Ca2Pd4Ga3Sn (space group P-4m2); ML-r2SCAN; spin-orbit-corrected cohesive energy E_coh: 3.95 eV atom⁻¹
MgCo4Zn8 (space group Cm); ML-r2SCAN; spin-orbit-corrected cohesive energy E_coh: 2.53 eV atom⁻¹
Fr3Ag2F9 (space group P-3m1); ML-r2SCAN; spin-orbit-corrected cohesive energy E_coh: 3.21 eV atom⁻¹
Sr2Au2AsP (space group R-3m); ML-r2SCAN; spin-orbit-corrected cohesive energy E_coh: 3.84 eV atom⁻¹
Pb8Bi6OF32 (space group R-3); ML-r2SCAN; spin-orbit-corrected cohesive energy E_coh: 3.57 eV atom⁻¹
PdPtSe6 (space group P-1); ML-r²SCAN+rVV10; spin-orbit-corrected cohesive energy E_coh: 3.39 eV atom⁻¹
rhombohedral CuTl₂SnO₆ (space group R3); ML-r2SCAN; spin-orbit-corrected cohesive energy E_coh: 3.73 eV atom⁻¹
TiNbPd6 (space group P6/mmm); ML-r2SCAN; spin-orbit-corrected cohesive energy E_coh: 4.98 eV atom⁻¹
MgAg2Au4 (space group C2/m); ML-r2SCAN; spin-orbit-corrected cohesive energy E_coh: 3.33 eV atom⁻¹
orthorhombic ZrAuIn₂ (space group Amm2); ML-r2SCAN; spin-orbit-corrected cohesive energy E_coh: 3.83 eV atom⁻¹
hexagonal CuHoZn₄ (space group P6/mmm); ML-r2SCAN; spin-orbit-corrected cohesive energy E_coh: 2.63 eV atom⁻¹
monoclinic Hf₄In₃Al (space group P2₁/c); ML-r2SCAN; spin-orbit-corrected cohesive energy E_coh: 4.59 eV atom⁻¹
orthorhombic MgBiNiTe₃ (space group Pnma); ML-r²SCAN+rVV10; spin-orbit-corrected cohesive energy E_coh: 2.93 eV atom⁻¹
trigonal Sr₃Mn₂TcO₉ (space group P3̄m1); ML-r2SCAN; spin-orbit-corrected cohesive energy E_coh: 5.49 eV atom⁻¹
hexagonal Ti₄SiN₃ (space group P6₃/mmc); ML-r2SCAN; spin-orbit-corrected cohesive energy E_coh: 6.37 eV atom⁻¹
trigonal MgFeSiGeAu₂ (space group P3m1); ML-r2SCAN; spin-orbit-corrected cohesive energy E_coh: 3.74 eV atom⁻¹
hexagonal Pt₂NbB₆ (space group P6/mmm); ML-r2SCAN; spin-orbit-corrected cohesive energy E_coh: 6.25 eV atom⁻¹
rhombohedral K₅AcAgO₆ (space group R3̄); ML-r2SCAN; spin-orbit-corrected cohesive energy E_coh: 3.67 eV atom⁻¹
tetragonal Ba₁₀Lu₄Tl₆Cu₅O₃₀ (space group I4̄); ML-r2SCAN; spin-orbit-corrected cohesive energy E_coh: 4.90 eV atom⁻¹
monoclinic Ga₂Fe₅BeP₂ (space group P2₁); ML-r2SCAN; spin-orbit-corrected cohesive energy E_coh: 4.11 eV atom⁻¹
Hf18H32N8O6PtS4 (space group P-1); ML-r²SCAN+rVV10; spin-orbit-corrected cohesive energy E_coh: 5.17 eV atom⁻¹
triclinic Rh₇Mo₄Cr (space group P1); ML-r2SCAN; spin-orbit-corrected cohesive energy E_coh: 5.41 eV atom⁻¹
orthorhombic Hf₃Mg₄Ga₄ (space group Immm); ML-r2SCAN; spin-orbit-corrected cohesive energy E_coh: 3.49 eV atom⁻¹
tetragonal Pd₁₄CaBi (space group P4/mmm); ML-r2SCAN; spin-orbit-corrected cohesive energy E_coh: 4.05 eV atom⁻¹
tetragonal Ru₉SnSb₂ (space group P4/mmm); ML-r2SCAN; spin-orbit-corrected cohesive energy E_coh: 5.11 eV atom⁻¹
hexagonal Zn₁₅Ga (space group P6̄m2); ML-r2SCAN; spin-orbit-corrected cohesive energy E_coh: 1.68 eV atom⁻¹
triclinic Pb₂CdCrO₆ (space group P1̄); ML-r²SCAN+rVV10; spin-orbit-corrected cohesive energy E_coh: 4.11 eV atom⁻¹
tetragonal SrGaBi₂ (space group P4/mmm); ML-r²SCAN+rVV10; spin-orbit-corrected cohesive energy E_coh: 2.65 eV atom⁻¹
orthorhombic Cs₂HfSeS₂ (space group Cmcm); ML-r²SCAN+rVV10; spin-orbit-corrected cohesive energy E_coh: 4.51 eV atom⁻¹
rhombohedral Y₂Ir₃Cu (space group R3̄m); ML-r2SCAN; spin-orbit-corrected cohesive energy E_coh: 5.92 eV atom⁻¹
cubic VBa₇ (space group Fm3̄m); ML-r2SCAN; spin-orbit-corrected cohesive energy E_coh: 2.23 eV atom⁻¹
orthorhombic BaSrAuZr (space group Amm2); ML-r2SCAN; spin-orbit-corrected cohesive energy E_coh: 3.48 eV atom⁻¹